Surrogate-model predictions

Task: estimate the ML-predicted DFT-HSE06 result for interstitial Cu next to interstitial O in diamond cubic Si [Fd-3m].
Answer: E_bind ((Cu_i–O_i)• formed from Cu_i• + O_i×, > 0 is attractive) 0.28 eV

Q: What does ML-DFT-HSE06 give for a pair made of a nickel interstitial and an arsenic-for-oxygen substitution in baddeleyite-type hafnium oxide?
A: The E_bind ((As_O–Ni_i)••••••• formed from As_O••••• + Ni_i••, > 0 is attractive) is -1.45 eV.

Task: estimate the ML-DFT-HSE06 result for Re on In's site next to interstitial H in bixbyite In2O3 [Ia-3].
Answer: E_bind ((Re_In–H_i)••••• formed from Re_In•••• + H_i•, > 0 is attractive) -1.16 eV

Q: What does estimated DFT-HSE06 give for a pair made of a fluorine interstitial and a vacancy on the carbon sublattice in 4H-silicon carbide?
A: The E_bind (neutral pair from neutral constituents, > 0 is attractive) is 4.31 eV.

Q: What does ML-DFT-HSE06 give for a pair made of a sodium interstitial and a potassium interstitial in α-quartz silica?
A: The E_bind (neutral pair from neutral constituents, > 0 is attractive) is 3.65 eV.

Q: What does ML-estimated DFT-HSE06 give for a pair made of a lutetium-for-aluminum substitution and a gallium-for-aluminum substitution in sapphire (alumina)?
A: The E_bind ((Ga_Al–Lu_Al)′′ formed from Ga_Al′′ + Lu_Al×, > 0 is attractive) is 0.53 eV.

Q: What does ML-estimated DFT-HSE06 give for a pair made of a rhenium-for-aluminum substitution and an iron-for-aluminum substitution in wurtzite aluminum nitride?
A: The E_bind ((Fe_Al–Re_Al)• formed from Fe_Al× + Re_Al•, > 0 is attractive) is 0.41 eV.

Task: estimate the ML-DFT-HSE06 result for a pair made of beryllium at a substitutional site and beryllium at a substitutional site in diamond (carbon).
Answer: E_bind ((Be_C–Be_C)• formed from Be_C× + Be_C•, > 0 is attractive) 4.34 eV

Task: estimate the ML-DFT-HSE06 result for a pair made of an indium-for-tin substitution and a barium-for-tin substitution in α-tin monoxide [P4/nmm, tetragonal].
Answer: E_bind ((Ba_Sn–In_Sn)′ formed from Ba_Sn× + In_Sn′, > 0 is attractive) -0.01 eV

Task: estimate the ML-DFT-HSE06 result for Hf on Ga's site next to Y on Ga's site in wurtzite GaN [P63mc].
Answer: E_bind ((Hf_Ga–Y_Ga)• formed from Hf_Ga• + Y_Ga×, > 0 is attractive) 0.07 eV

Q: What does surrogate DFT-HSE06 give for a pair made of a tin-for-zinc substitution and a scandium-for-zinc substitution in wurtzite zinc oxide [P63mc, hexagonal]?
A: The E_bind ((Sc_Zn–Sn_Zn)•• formed from Sc_Zn• + Sn_Zn•, > 0 is attractive) is -0.45 eV.

Q: What does ML-predicted DFT-HSE06 give for a pair made of an indium-for-lanthanum substitution and an iron-for-lanthanum substitution in rhombohedral lanthanum aluminate [R-3c, rhombohedral]?
A: The E_bind ((Fe_La–In_La)× formed from Fe_La× + In_La×, > 0 is attractive) is 0.07 eV.

Q: What does estimated DFT-HSE06 give for a pair made of a vanadium interstitial and a fluorine-for-arsenic substitution in zincblende gallium arsenide [F-43m, cubic]?
A: The E_bind ((F_As–vanadium_i)• formed from F_As× + vanadium_i•, > 0 is attractive) is 1.1 eV.

Q: What does ML-predicted DFT-HSE06 give for a pair made of a fluorine interstitial and boron at a substitutional site in diamond-cubic germanium [Fd-3m, cubic]?
A: The E_bind (neutral pair from neutral constituents, > 0 is attractive) is 0.96 eV.

Task: estimate the surrogate DFT-HSE06 result for a pair made of an antimony-for-silicon substitution and a platinum-for-germanium substitution in zincblende SiGe (atomically ordered alloy).
Answer: E_bind (neutral pair from neutral constituents, > 0 is attractive) 1.08 eV

Task: estimate the estimated DFT-HSE06 result for a pair made of a nitrogen interstitial and a titanium-for-gallium substitution in β-gallium oxide.
Answer: E_bind (EF at the CBM, > 0 is attractive) 0.47 eV

Task: estimate the ML-DFT-HSE06 result for a pair made of a titanium-for-gallium substitution and a sodium-for-gallium substitution in InGaZnO4 (IGZO) [P2/m, monoclinic] (atomically ordered alloy).
Answer: E_bind ((Na_Ga–Ti_Ga)• formed from Na_Ga× + Ti_Ga•, > 0 is attractive) 0.31 eV

Task: estimate the ML-DFT-HSE06 result for a pair made of a nitrogen-for-oxygen substitution and a calcium-for-germanium substitution in tetragonal germanium dioxide.
Answer: E_bind ((Ca_Ge–N_O)••• formed from Ca_Ge× + N_O•••, > 0 is attractive) 3.59 eV

Task: estimate the ML-DFT-HSE06 result for a pair made of a germanium-for-silicon substitution and a bromine-for-nitrogen substitution in beta-silicon nitride.
Answer: E_bind (neutral pair from neutral constituents, > 0 is attractive) 1.51 eV

Task: estimate the ML-estimated DFT-HSE06 result for a pair made of a niobium-for-tungsten substitution and a gallium-for-tungsten substitution in 2H-tungsten disulfide.
Answer: E_bind ((Ga_W–Nb_W)′ formed from Ga_W× + Nb_W′, > 0 is attractive) 0.06 eV

Task: estimate the ML-estimated DFT-HSE06 result for Nb on Ti's site next to interstitial Co in anatase TiO2 [I41/amd].
Answer: E_bind ((Nb_Ti–Co_i)••• formed from Nb_Ti• + Co_i••, > 0 is attractive) -0.29 eV

Task: estimate the estimated DFT-HSE06 result for Be on Zr's site next to C on Zr's site in monoclinic ZrO2 [P21/c].
Answer: E_bind ((Be_Zr–C_Zr)′′′′ formed from Be_Zr′′ + C_Zr′′, > 0 is attractive) 0.16 eV

Q: What does surrogate DFT-HSE06 give for a pair made of a vacancy on the tin sublattice and an arsenic-for-oxygen substitution in rutile tin dioxide [P42/mnm, tetragonal]?
A: The E_bind ((As_O–V_Sn)••••• formed from As_O••••• + V_Sn×, > 0 is attractive) is 6.72 eV.

Q: What does surrogate DFT-HSE06 give for a pair made of an iodine-for-tellurium substitution and a fluorine-for-tellurium substitution in zincblende cadmium telluride [F-43m, cubic]?
A: The E_bind ((F_Te–I_Te)× formed from F_Te′ + I_Te•, > 0 is attractive) is 0.62 eV.